Surrogate-model predictions

Q: What does ML-HSE06 give for diffusing Lu interstitials in the +3 charge state in SiC (4H)?
A: The activation energy for migration is 2.38 eV.

Q: What does ML-estimated r2SCAN give for C migration by the interstitial mechanism in HfSiO4 in I41/amd (zircon-type, charge +2)?
A: The hopping barrier for long-range diffusion is 1.76 eV.

Task: estimate the surrogate r2SCAN result for mobile interstitial Sr [+2] in ZrSiO4 (zircon-type).
Answer: diffusion barrier 0.38 eV

Q: What does estimated r2SCAN give for F_Ti with a neighbouring V_Ti in TiC (rock-salt)?
A: The hopping barrier for long-range diffusion is 5.17 eV.

Q: What does ML-predicted r2SCAN give for Be_int^+2 in LaAlO3 (rhombohedral)?
A: The migration barrier is 1.34 eV.

Q: What does estimated r2SCAN give for interstitial Mo atoms [+6] in Ga2O3 in C2/m (β-phase)?
A: The kinetic barrier to long-range diffusion is 1.88 eV.

Q: What does estimated r2SCAN give for mobile interstitial Se [0] in Ge in Fd-3m (diamond-cubic)?
A: The diffusion barrier is 1.17 eV.

Q: What does surrogate HSE06 give for Cl on the N site paired with a N vacancy, q = +1 in BN in F-43m (zinc-blende)?
A: The rate-limiting migration barrier is 7.63 eV.

Task: estimate the surrogate r2SCAN result for I migration by the interstitial mechanism in ZnSe in F-43m (zinc-blende, charge +3).
Answer: energy barrier for diffusion (excluding formation) 1.28 eV

Q: What does ML-predicted r2SCAN give for B(i)(+1) in MgO in Fm-3m (rock-salt)?
A: The energy barrier for diffusion (excluding formation) is 2.03 eV.

Q: What does surrogate r2SCAN give for the +2 state of substitutional Ag on the C sublattice diffusing with a C vacancy in C (diamond-cubic)?
A: The migration enthalpy is 8.46 eV.

Task: estimate the surrogate HSE06 result for migration of interstitial N in YOF in R-3m (rhombohedral, charge +1).
Answer: migration barrier 1.59 eV

Q: What does ML-estimated r2SCAN give for interstitial iodine diffusion in GaAs in F-43m (zinc-blende, charge -1)?
A: The migration barrier is 0.94 eV.

Task: estimate the ML-r2SCAN result for Al on the Zr site paired with a Zr vacancy carrying total charge -5 in tetragonal ZrO2.
Answer: energy barrier for diffusion (excluding formation) 2.57 eV

Task: estimate the ML-estimated r2SCAN result for the interstitial N atom in the -1 charge state in HfZrO4 (ordered ferroelectric).
Answer: energy barrier for diffusion (excluding formation) 0.84 eV

Task: estimate the ML-r2SCAN result for niobium hopping via vacancies in ZnTe in F-43m (zinc-blende, on Zn's site, paired with a vacancy of Zn, charge +1).
Answer: long-range migration barrier 1.57 eV